Estimated by a model fitted to DFT

crystal & space group & case & theory & remark & result \\
\hline
HfSiO4 & I41/amd & Re on Hf's site next to Ti on Hf's site & surrogate HSE06 hybrid DFT & - & association energy for neutral defects (> 0 is attractive) 0.62 eV \\
2H-MoS$_{2}$ & P6$_{3}$/mmc, #194 & La–Re defect pair (La$_{\mathrm{Mo}}$–Re$_{\mathrm{Mo}}$) & ML-predicted HSE06 hybrid DFT & - & association energy for E$_{F}$ = E$_{v}$ + E$_{g}$/2 (> 0 is attractive) 0.53 eV \\
corundum Al$_{2}$O$_{3}$ & - & Mn diffusing interstitially, net charge 0 & ML-predicted r2SCAN meta-GGA & - & migration barrier 2.38 eV \\
Ge & Fd-3m & Br migration by the interstitial mechanism, diamond-cubic, charge +3 & ML-predicted r2SCAN meta-GGA & - & migration barrier 1.71 eV \\
beta-Si$_{3}$N$_{4}$ & - & Ti–C defect pair (Ti$_{\mathrm{Si}}$–C$_{\mathrm{i}}$) & ML-predicted HSE06 hybrid DFT & shallow levels aren't counted & donor level (+/0) above E$_{v}$ 1.94 eV \\
diamond-cubic Si & - & W diffusing interstitially, doubly positive & surrogate r2SCAN meta-GGA & - & migration barrier 1.63 eV \\
bixbyite In$_{2}$O$_{3}$ & Ia-3, #206 & Al–B defect pair (Al$_{\mathrm{In}}$–B$_{\mathrm{In}}$) & surrogate HSE06 hybrid DFT & shallow levels aren't counted & donor level (+/0) above E$_{v}$ 0.91 eV \\
quartz (SiO$_{2}$) & P3$_{2}$21, #154 & Li–Li defect pair (Li$_{\mathrm{Si}}$–Li$_{\mathrm{i}}$) & surrogate HSE06 hybrid DFT & - & association energy for Li$_{\mathrm{Si}}$[-] + Li$_{\mathrm{i}}$[+] ⇌ (Li$_{\mathrm{Si}}$-Li$_{\mathrm{i}}$)[0] (> 0 is attractive) 2.42 eV \\